Estimates, from a fitted model

Exercise 4. Use the fact that the ML-estimated tensile modulus of Zr₀.₂₅CMo₀.₇₅ is 380 gigapascals.